Surrogate-model predictions

| Formula | Symmetry | System | Method | Remark | Result |
|---|---|---|---|---|---|
| β-silicon nitride | P6<sub>3</sub>/m, #176 | pair made of La replacing Si and Sb replacing Si (La<sub>Si</sub>–Sb<sub>Si</sub>) | estimated hybrid DFT (HSE06) | shallow levels aren't counted | (−2/−4) defect level below the bottom of the conduction band 0.03 eV |
| diamond-cubic Ge | Fd-3m | Se on Ge's site next to Si on Ge's site | estimated hybrid DFT (HSE06) | shallow levels aren't counted | (+1/0) defect level below the bottom of the conduction band 0 eV |
| cubic yttrium oxide | - | pair made of Fe replacing Y and Mg replacing Y (Fe<sub>Y</sub>–Mg<sub>Y</sub>) | estimated hybrid DFT (HSE06) | shallow levels aren't counted | (−2/−3) defect level below the bottom of the conduction band 0.08 eV |
| α-quartz GeO2 | P3121 | Mg on Ge's site next to S on O's site | estimated hybrid DFT (HSE06) | shallow levels aren't counted | (−1/−2) defect level below the bottom of the conduction band 1.66 eV |
| cubic scandium oxide | - | pair made of As replacing O and La replacing Sc (As<sub>O</sub>–La<sub>Sc</sub>) | estimated hybrid DFT (HSE06) | shallow levels aren't counted | (+2/+1) defect level below the bottom of the conduction band 3.55 eV |
| monoclinic hafnium oxide | - | pair made of Sn replacing Hf and a Ni interstitial (Sn<sub>Hf</sub>–Ni<sub>i</sub>) | ML-predicted hybrid DFT (HSE06) | shallow levels aren't counted | (−2/−3) defect level below the bottom of the conduction band 0.01 eV |
| HfZrO4 | Pc | I on O's site next to Na on Zr's site, an ordered alloy | ML-estimated hybrid DFT (HSE06) | shallow levels aren't counted | (0/−2) defect level below the bottom of the conduction band 3.59 eV |